Output of a DFT surrogate for known or invented materials:

ML-r2SCAN meta-GGA gives ordered Sn$_{0.0625}$Si$_{0.9375}$S$_2$ in I$\bar{4}$ a low-frequency dielectric constant of 6.09. ML-r²SCAN+rVV10 with HSE06 band edges predicts that a Cr$_{\mathrm{Hf}}$ center in HfSe$_2$ in P$\bar{3}$m1 (in the growth environment that most promotes this defect) (remark: further charges may be stable) has a formation energy with the Fermi level at midgap of 0.29 eV. ML-r2SCAN meta-GGA gives a (010)-oriented surface of Ga$_3$NiY$_2$ in Cm a surface energy per unit area of 1.45 J m-2. ML-r²SCAN+rVV10 predicts that a (01$\bar{1}$2)-oriented surface of WSc$_3$N$_5$ in R$\bar{3}$m has an E$_{vac}$ − E$_{VBM}$ of 4.30 eV. ML-HSE06 with spin–orbit coupling predicts that the In$_x$Al$_{1-x}$Sb (x = 0.6875)/In$_x$Al$_{1-x}$Sb (x = 0.8125) heterojunction on CdTe(110) (remark: this method failed a lab check) has an E$_v$(In$_{0.6875}$Al$_{0.3125}$Sb) - E$_v$(In$_{0.8125}$Al$_{0.1875}$Sb) of -0.04 eV. ML-DD-RSH-CAM gives a V$_{\mathrm{P}}$ center in BeGeAsP in Cc (remark: further charges may be stable) a (0/1+) defect level above the top of the valence band of 0.49 eV. ML-r²SCAN+rVV10 predicts that GeSe glass (atomic ratio Ge:Se = 82:18) (remark: a learned potential made the glass) has a density of 5.10 g/cm3. ML-r²SCAN+U+rVV10 gives CoKCl$_3$ in Pnma a shear elastic modulus of 14.6 GPa. ML-r²SCAN+U predicts that Mo$_2$K$_3$O$_8$ in C2/c has a bulk modulus B$_0$ of 25.5 GPa. ML-HSE06 on a learned potential's paths predicts that K diffusing interstitially in KC$_6$O$_3$SH$_2$Cl$_2$ in P2$_1$ (ion charge: 1, path: the easiest) has a migration barrier of 0.45 eV. ML-r2SCAN meta-GGA gives Be$_2$CuBS$_4$ in Pmn2$_1$ (T/K = 300) an isotopically pure κ$_{ph}$ of 17.6 W/m·K. ML-r²SCAN with HSE06 band edges gives a TaSn$_2$ contact to GaN (10$\bar{1}$0) (remark: this method failed a lab check) a Schottky barrier height for electrons of 0.87 eV.